Surrogate-model predictions

Within ML-r2SCAN+rVV10, Cd(0001) on top of Ti-terminated Ti₅Si₃(101̄1) (remark: this method has passed no lab check, and failed one on pairs that react) is found to have a work of interfacial separation per unit area of 2.12 J m-2.
Within ML-r2SCAN+rVV10, monoclinic NbAs₂(001) on top of cubic TmMg(110) is found to have an interface separation energy of 3.63 J m-2.
Within ML-r2SCAN+rVV10, C2/m TaAs2(20-1) on P6222 NbGe2(10-10) is found to have an interface separation energy of 2.25 J m-2.
trigonal SrMg₂Sb₂(0001) on top of rock-salt LuN(100) was studied in ML-r2SCAN+rVV10, where its interface separation energy equals 0.87 J m-2.
Within ML-r2SCAN+rVV10, Pb(001) on top of NaTaO₃(001) (remark: this method failed a lab check: a work of adhesion's change between two substrates) is found to have a work of interfacial separation per unit area of 0.37 J m-2.
P4/mbm YB4(001) on P63/mmc TiSe(10-10) was studied in ML-r2SCAN+rVV10, where its interface separation energy equals 1.79 J m-2.
Within ML-r2SCAN+rVV10, P63/mmc Ru(0001) on Im-3m Mo(110) is found to have an interface separation energy of 5.48 J m-2.
hexagonal ScB₂(0001) on top of monoclinic Pt₃Si(111̄) was studied in ML-r2SCAN+rVV10, where its interface separation energy equals 4.96 J m-2.
Within ML-r2SCAN+rVV10, α-Pt₂Si(101) on top of rhombohedral RbLuSe₂(112̄0) (remark: this method failed a lab check: work of separation) is found to have an interface separation energy of 1.12 J m-2.
Within ML-r2SCAN+rVV10, cubic Na₂S(110) on top of orthorhombic Sb₂Se₃(100) is found to have an interface separation energy of 0.33 J m-2.
I41md NbP(001) on Fm-3m HfN(100) was studied in ML-r2SCAN+rVV10, where its interface separation energy equals 5.13 J m-2.
Within ML-r2SCAN+rVV10, Pnnm Zr2Se(100) on Im-3m Ta(110) is found to have an interface separation energy of 3.04 J m-2.
Within ML-r2SCAN+rVV10, rhombohedral Ti₅Al₂C₃(0001) on top of tetragonal CoSn₂(100) is found to have an interface separation energy of 2.98 J m-2.
cubic NdB₆(111) on top of CsCl-type YbIn(111) was studied in ML-r2SCAN+rVV10, where its interface separation energy equals 1.69 J m-2.
Cd(0001) on top of N-terminated tungsten carbide-type TaN(0001) was studied in ML-r2SCAN+rVV10 (remark: this method has passed no lab check, and failed one on pairs that react), where its work of interfacial separation per unit area equals 1.53 J m-2.
Within ML-r2SCAN+rVV10, orthorhombic Nb₃B₄(101) on top of cubic CoAl(100) is found to have an interface separation energy of 5.89 J m-2.
cubic MgAg(100) on top of tetragonal Ca₄As₂O(001) was studied in ML-r2SCAN+rVV10 (remark: this method failed a lab check: work of separation), where its interface separation energy equals 0.94 J m-2.
Tl(0001) on top of Sr₂TiO₄(001) was studied in ML-r2SCAN+rVV10 (remark: this method failed a lab check: a work of adhesion's change between two substrates), where its work of interfacial separation per unit area equals 0.54 J m-2.
Within ML-r2SCAN+rVV10, Pm-3m LuPd(100) on P-3m1 Ta2C(10-10) is found to have an interface separation energy of 4.6 J m-2.
Within ML-r2SCAN+rVV10, bcc V(100) on top of cubic Ir(110) is found to have an interface separation energy of 6.12 J m-2.
cubic LaS(100) on top of trigonal MgBe₂N₂(101̄1) was studied in ML-r2SCAN+rVV10 (remark: this method failed a lab check: work of separation), where its interface separation energy equals 0.52 J m-2.
orthorhombic SiSe₂(100) on top of trigonal Er₂O₂Se(011̄1) was studied in ML-r2SCAN+rVV10, where its interface separation energy equals 0.23 J m-2.
monoclinic ZrSe₃(001) on top of monoclinic BiO₂(100) was studied in ML-r2SCAN+rVV10, where its interface separation energy equals 0.24 J m-2.
Within ML-r2SCAN+rVV10, I4/mmm In(101) on Pm-3m ScF3(110) (remark: this method failed a lab check: work of separation) is found to have an interface separation energy of 0.26 J m-2.